Estimated by a model fitted to DFT

We ran estimated r²SCAN+rVV10 on the CuTe(001) [Pmmn]/IrSi(011) [Pnma] interface and found that its work of separation per unit area is 0.7 J/m2.

We ran estimated r²SCAN+rVV10 on P3121 IrGe4(10-11) on Pm-3m HfRu(110) and found that its work of separation per unit area is 3.3 J/m2.